Within ML-r2SCAN+rVV10, amorphous In–Zn–Ti–O (25.4 at.% In, 10.2 at.% Zn, 5.3 at.% Ti and 59 at.% O) (remark: a learned potential made the glass) is found to have a Young's modulus (Y) of 106 GPa. Within ML-HSE06, amorphous AsSb (atomic ratio As:Sb = 73:27) (remark: a learned potential made the glass) is found to have an estimated Eg (without band tails) of 1.45 eV.